Estimates, from a fitted model

For each compound: ML-estimated band gap [electronvolts]; ML-estimated melting temperature [K]; ML-estimated bulk modulus [GPa]; ML-estimated highest phonon frequency [cm-1]
Sm0.75Dy0.25CoO3 [Pm-3m] = 1.27 2032 195 680
Ca4Fe2Ge4O19Ta2 = 2.69 1620 113 870
Bi2CoFeO6 = 2.07 1314 89 690
Rb2Cu0.97Ag0.03Ta2Se11 = 1.22 1000 19.9 300
WS1.6Se0.4O9 [P21/c] = 3.78 613 23.8 1400
KHgC3O3Ta0.6Sb2.4 = 2.04 850 22.4 1600
Fe2C8.8Ge0.2O12 = 3.99 656 21.6 2000
Bi6FLi3O10 = 2.92 1129 49.9 670